Surrogate-model predictions

{"formula": "monoclinic hafnium oxide", "case": "La dopant on a Hf site next to a Mo dopant on a Hf site", "xc": "surrogate DFT-HSE06", "association energy for neutral pair from neutral constituents (energy cost of separating the pair) [eV]": 2.89}
{"formula": "β-silicon carbide", "case": "B dopant on a C site next to a Be dopant on a Si site", "xc": "estimated DFT-HSE06", "association energy for (B_C-Be_Si)′′ from B_C′ + Be_Si′ (energy cost of separating the pair) [eV]": 0.21}